Values estimated by a neural network (not calculations)

We ran ML-r2SCAN+U on Na2AcPuO6 (space group P21/c) and found that its estimated band gap is 2.13 eV.